{"formula": "NbC on Si(111), with segregated Sn", "xc": "ML-r²SCAN", "interface energy per unit area [J/m^2]": 0.9}
{"formula": "In/H-terminated diamond(110) Schottky junction", "xc": "ML-r²SCAN", "interface energy per unit area [J/m^2]": -0.6}
{"formula": "YNi/InP(110) Schottky junction", "xc": "ML-r²SCAN", "interface energy per unit area [J/m^2]": -1.8}
{"formula": "GdSi2 on BAs(110)", "xc": "ML-r²SCAN", "interface energy per unit area [J/m^2]": 0.1}
{"formula": "Nb5Si3 on BeTe(110)", "xc": "ML-r²SCAN", "interface energy per unit area [J/m^2]": 1.4}
{"formula": "HfNi₂Si₂/diamond(111) Schottky junction", "xc": "ML-r²SCAN", "interface energy per unit area [J/m^2]": 3.2}
{"formula": "Ca₅Au₂/diamond(100) Schottky junction", "xc": "ML-r²SCAN", "interface energy per unit area [J/m^2]": 3.6}
{"formula": "PtAl₂/CdZnTe₂(001) Schottky junction", "xc": "ML-r²SCAN", "interface energy per unit area [J/m^2]": 0.9}
{"formula": "Pt₂Sn₃/SiGe(100) Schottky junction", "xc": "ML-r²SCAN", "interface energy per unit area [J/m^2]": 0.6}
{"formula": "TaS₂/GaSb(100) Schottky junction", "xc": "ML-r²SCAN", "interface energy per unit area [J/m^2]": 0.2}
{"formula": "YIn₃/InAlP₂(001) Schottky junction", "xc": "ML-r²SCAN", "interface energy per unit area [J/m^2]": 0.1}
{"formula": "La/GaN(0001) Schottky junction", "xc": "ML-r²SCAN", "interface energy per unit area [J/m^2]": -0.9}
{"formula": "Nb₃Ir/Ge(110) Schottky junction", "xc": "ML-r²SCAN", "interface energy per unit area [J/m^2]": 0.8}
{"formula": "PtTe₂/AlN(0001̄) Schottky junction", "xc": "ML-r²SCAN", "interface energy per unit area [J/m^2]": 1.9}
{"formula": "YNi3 on GaSb(110)", "xc": "ML-r²SCAN", "interface energy per unit area [J/m^2]": -0.1}
{"formula": "Lu₃Si₅/β-Ga₂O₃(001) Schottky junction", "xc": "ML-r²SCAN", "interface energy per unit area [J/m^2]": -2.9}
{"formula": "PdCoO₂/AlGaSb₂(110) Schottky junction", "xc": "ML-r²SCAN", "interface energy per unit area [J/m^2]": -3.2}
{"formula": "Ti₅Sn₃/SiGe(110) Schottky junction", "xc": "ML-r²SCAN", "interface energy per unit area [J/m^2]": 0.0}
{"formula": "Sc₅Pb₃/GaN(101̄0) Schottky junction", "xc": "ML-r²SCAN", "interface energy per unit area [J/m^2]": -0.8}
{"formula": "IrSi/ZnS(001) Schottky junction", "xc": "ML-r²SCAN", "interface energy per unit area [J/m^2]": 1.8}
{"formula": "Y₅Ge₃/CdS(101̄0) Schottky junction", "xc": "ML-r²SCAN", "interface energy per unit area [J/m^2]": -1.9}
{"formula": "WN/SiGe(110) Schottky junction", "xc": "ML-r²SCAN", "interface energy per unit area [J/m^2]": -1.2}
{"formula": "YB₂/Si(110) Schottky junction", "xc": "ML-r²SCAN", "interface energy per unit area [J/m^2]": 0.9}
{"formula": "Ca/c-BN(110) Schottky junction", "xc": "ML-r²SCAN", "interface energy per unit area [J/m^2]": 2.4}